Estimates, from a fitted model

ML-estimated thermal conductivity λ [W/(m K)]
ICl0.3Br2.7: 0.64
Hf3Rh3Sb4 (I-43d): 3.41
Cs3Ta3CoBr20: 0.484
CRuO4: 9.0
Rb4PbCl6: 0.473
Cu2NiP2: 21.5
Rb2NaTiBr6: 0.57
yttrium zirconate: 2.21
Zr2IBrN2: 4.55
Nd0.02Yb0.98VO4: 4.18
Sc0.99Yb0.01BO3: 21.8
Ag1.96S0.95Se0.05: 0.292
RbNi2S2: 4.12
Y2GeAs4O15: 3.45
TmAgS2: 1.12
K2B2PdS5: 2.13
Sr2FeBS4.5Te0.5: 1.17
AgTiSeO: 1.12
La2PtSb0.8As0.2: 1.02
neodymium pyrogermanate: 2.21
NaGdBi: 1.65
Yb0.2Sc0.8BO3 (R-3c): 9.0
NaAgS: 0.92
Ca4DyFe3O10: 3.74